Crystal, Space group, Functional, Density of states effective mass of holes [m_e]
Ge2S2Se6, "Pc, no. 7", ML-r2SCAN+rVV10, 2.37
Rb4MnSnS2Cl10, "P1, no. 1", ML-r2SCAN+U, 5.9
C10H13ClN2O4S, C2/m, ML-r2SCAN+rVV10, 8.7
W3S4Se2, "P-6m2, no. 187", ML-r2SCAN+rVV10, 1.10
InGa7Sb8, "F-43m, no. 216", ML-r2SCAN+rVV10, 0.97
Lu14H26CuO20Te2, "P-1, no. 2", ML-r2SCAN+rVV10, 7.3
KZnH3, "P21/c, no. 14", ML-DFT-r2SCAN, 3.36
BaAgYSe3, Pm, ML-DFT-r2SCAN, 0.81
Rb2Cd3In3Ga2As5Se4, P-1, ML-r2SCAN+rVV10, 1.37
Na2Ta2O3F6, "P212121, no. 19", ML-DFT-r2SCAN, 12.6
Li3In4AgW4O20, "P212121, no. 19", ML-DFT-r2SCAN, 17.1
K2I2Br7Cl, P212121, ML-r2SCAN+rVV10, 4.9
KLiSeF6, P312, ML-DFT-r2SCAN, 19.6
NaPO3, "P42/mnm, no. 136", ML-DFT-r2SCAN, 6.8
Hf6Zr3P4S24, "P-1, no. 2", ML-r2SCAN+rVV10, 4.0
La7ScNb24O72, "P1, no. 1", ML-DFT-r2SCAN, 8.7
LiAg2AsS4, "P1, no. 1", ML-DFT-r2SCAN, 1.68
CsMo2PS10, C2/c, ML-r2SCAN+rVV10, 6.7
CsRb3F4, Cmmm, ML-r2SCAN+rVV10, 8.9
HgW2Se2S2, "Pm, no. 6", ML-DFT-r2SCAN, 1.03
CsTaH2Cl8, P-1, ML-r2SCAN+rVV10, 8.8
Cu2InAlSe2S2, "P1, no. 1", ML-DFT-r2SCAN, 1.63
Cs6OSe2, "P-3m1, no. 164", ML-r2SCAN+rVV10, 11.8
LiMnFeO3, "Pca21, no. 29", ML-r2SCAN+U, 8.5